Values estimated by a neural network for materials that may not exist (not simulated directly)

[ML-r2SCAN meta-GGA] Sr2MgB2S6 (R-3m): estimated E_g (direct) = 2.2 eV
[ML-r2SCAN+rVV10] GaGeBiSb2Se9 (C2/c): C66 = 14 GPa
[ML-r2SCAN+U] Rb3Mn2V6F26 (Ibam), temperature: 300 K: lattice thermal conductivity including grain-boundary scattering (100 nm grains) = 1.0 W m-1 K-1
[ML-r2SCAN+rVV10 with HSE06 band edges] Pnma SrGd2O4(100) on P-3m1 CaMg2N2(0001), fit 2 (remark: 4f levels left out): conduction-band offset (SrGd2O4 minus CaMg2N2) = -0.4 eV
[ML-r2SCAN meta-GGA] SrMnN2 (P21/c): vibrational contribution to the free energy at 50 K = 59 meV/atom
[ML-r2SCAN+rVV10] Sn4GaTe2S (P2/m): 400–700 nm absorption cross section per volume of a sphere in water in the small-particle limit = 10 μm²/μm³
[ML-r2SCAN+rVV10 and r2SCAN] NaTbTe2 (R-3m): hole Fröhlich coupling constant = 1.4
[ML-r2SCAN meta-GGA] LuScNi2Bi2(1 0 1) surface (I-42d): mean in-plane tensile surface stress = 1.1 N/m